Crystal & Symmetry & System & Method & Remark & Result \\
\hline
bilayer Pt3Te4 & - & - & ML-r2SCAN+rVV10 & this method failed a lab check & reversible work of separation per unit interface area 0.627 J/m^2 \\
Li2MnSnO4 & P4122 & neutral O vacancy, O-rich & ML-r2SCAN+U & - & E$_f$ 4.42 eV \\
SeO$_2$ bilayer & - & - & ML-r2SCAN+rVV10 & this method failed a lab check & reversible work of separation per unit interface area 0.340 J/m^2 \\
amorphous tin-antimony-selenium (32 at.% Sn, 44 at.% Sb and 24 at.% Se) & - & - & ML-r2SCAN meta-GGA & a learned potential made the glass & low-frequency dielectric constant 41.8 \\